| crystal | space group | functional | result |
|---|---|---|---|
| Hf2WO6 | P42/mnm | ML-r2SCAN+U | compression modulus 235 GPa |
| tetragonal Fe2CrAl | P4/mmm | ML-DFT (r2SCAN) | intrinsic resistivity at 300 K 31.7 μΩ-cm |